La2Zr5Cu5 in Pmmm, #47; ML-DFT-r2SCAN; shear modulus μ: 33 GPa
Ca5Zr3F22 in P21212, #18; ML-DFT-HSE06; estimated band-gap energy: 8.0 eV